A fitted model's guesses for known or invented materials (not simulated directly).

[ML-r2SCAN] Sm₂Pd₆P (space group R3̄m): VLT (10 nm film) = 26.2 %